# Machine-learning estimates for materials that may not exist (not first-principles results)

KTl2F7 (Cmmm, #65)
functional: ML-r2SCAN
E_f: -2.2 eV per atom

Zr3Cu4Si2/3C-SiC (100) Schottky contact
functional: ML-r2SCAN with HSE06 band edges
remark: this method failed a lab check
n-type barrier height: 0.3 eV

olivine magnesium orthogermanate
functional: ML-r2SCAN
remark: without LO-TO splitting
top zone-centre optical mode: 817 cm^-1

Ca5SnCl12 (C2/m)
functional: ML-r2SCAN+rVV10
hole effective mass m_h*: 5 m₀

a-GeO2-ZrO2-Bi2O3-TiO2 (19.9 mol% ZrO2, 7.3 mol% TiO2 and 4.7 mol% Bi2O3, balance GeO2)
functional: ML-r2SCAN+rVV10
remark: a learned potential made the glass
tensile modulus: 62 GPa

Fm-3m Rh(111) on C2/c Ba2ZnO3(001)
functional: ML-r2SCAN+rVV10 with HSE06 band edges
remark: this method failed a lab check
n-type barrier height: 2.1 eV

AlNi/amorphous Al2O3 stack, with 4.5 O/nm² at the interface
functional: ML-r2SCAN
remark: a learned potential made the glass
unrelaxed work of adhesion: 3.0 J/m2

Cu2Os3Cd (P-3m1, #164)
functional: ML-r2SCAN
bulk modulus: 223 GPa

1L SnSe2/RuO2 (110)
functional: ML-r2SCAN+rVV10
rigid work of separation: 0.4 J/m2

RbHoO2 (10-14) (R-3m)/PbZrO3 (011) (Pbam)
functional: ML-r2SCAN+rVV10 with HSE06 band edges
remark: 4f levels left out
hole barrier from RbHoO2 into PbZrO3: -0.2 eV

dicobalt silicide (Co2Si) (P6_3/mmc, #194)
functional: ML-r2SCAN
bulk modulus: 225 GPa

Ac2LaAg3Te2Se3O (P-1, #2)
functional: ML-r2SCAN+rVV10
hole effective mass m_h*: 0.6 m₀

Ag2GaAlO4 (P-3m1, #164), Co_Ga defect
functional: ML-DD-RSH-CAM
remark: further charges may be stable
(0/1-) acceptor level above the valence band: 1.6 eV

PtV (Pnma, #62), Pt–V antisite pair, charge: 0
functional: ML-r2SCAN
energy cost of swapping two nearby atoms: 1.8 eV

EuIn17Mo3O36 (P1, #1)
functional: ML-G0W0 with spin-orbit coupling
predicted VBM–CBM gap: 2.8 eV

U6Pt10SeS (P2/c, #13)
functional: ML-r2SCAN
modulus of rigidity (G): 39 GPa

Y3Ge5/InAs (110) Schottky contact
functional: ML-r2SCAN with HSE06 band edges
remark: this method failed a lab check
n-type barrier height: -0.6 eV

NaTl2SnCl6 (I4/m, #87)
functional: ML-r2SCAN+U+rVV10
average electron effective mass: 1.3 m₀

ScNi2Ga/SiGe (110) Schottky contact
functional: ML-r2SCAN
interfacial energy: 0.1 J/m2

a-Ge55S38Se7
functional: ML-r2SCAN+rVV10
remark: a learned potential made the glass
energy of formation ΔE_f: -0.1 eV per atom

β-(AlxGa1−x)2O3 (x = 0.75)/β-Al1.25In0.5Ga0.25O3 heterojunction grown on β-Ga2O3(001)
functional: an ML model of a dielectric-dependent hybrid with spin–orbit coupling
remark: this method failed a lab check
hole barrier from β-Al1.5Ga0.5O3 into β-Al1.25In0.5Ga0.25O3: -0.2 eV

a-In2O3-GeO2-WO3-SnO2 (30.2 mol% GeO2, 14.4 mol% WO3 and 11.5 mol% SnO2, balance In2O3)
functional: ML-r2SCAN+rVV10
remark: a learned potential made the glass
ρ: 6.4 g/cm³

LaB2Bi(110) slab (P4/mmm, #123)
functional: ML-r2SCAN+rVV10
surface energy: 0.5 J/m2

Be (0001)/V-terminated V2AlC (0001) (211 MAX structure) stack
functional: ML-r2SCAN+rVV10
remark: this method failed a lab check
ideal work of separation (W_sep): 4.7 J/m2